Estimates, from a fitted model

Table. ML-estimated energy gap [eV].
Na2CoSe2, 1.65
In0.1TePb1.9Se, 0.31
Sr(GaS2)2, 3.98
K3Ta2InS11 (potassium tantalum indium sulfide), 2.24
Sr0.94Cd0.06Sb2V2O11, 2.32
Ga0.89Mn0.11N, 2.98
Nb0.95Ta0.05I3 (niobium tantalum iodide), 0.34
Al0.54In0.46N, 3.00
Zn8Pd4Se15 (zinc palladium selenide), 1.19
Te2PBr, 1.48
Sc0.03Bi1.97Te3 (scandium bismuth telluride), 0.19
ScAlZn4O7, 4.02
Ca2B2S5, 3.48
Na3ErBr6O18, 5.08
CsNbW0.9Cr0.1O6, 3.23
RuBi0.2O1.8 (ruthenium bismuth oxide), 0.43
Li4W2F10O, 2.16
BaYSi4P7, 1.56
YTaFe2S6, 0.66
Sb0.77P0.23 (Cmce), 0.06
Cd0.06Mn0.94H4C2O6, 3.72
Rb6HgSn3I20, 1.30
Mg0.2Ni0.8O (magnesium nickel oxide), 3.91
Al2ZnTeSe3, 3.01
Ga0.8In0.2P, 2.24
Al1.02In1.96Ga0.867Li0.153P4, 2.17
Na18Sr4Zn5S18 (sodium strontium zinc sulfide), 3.39
Fe0.9Al0.1F3 (iron aluminum fluoride), 4.10
GaSb0.19As0.81 (No. 215), 0.92
GeLi2O6S, 6.37
Ag2ZnSe2(F2O)2, 3.10
Sr0.9In0.1AgAs (strontium indium silver arsenide), 0.57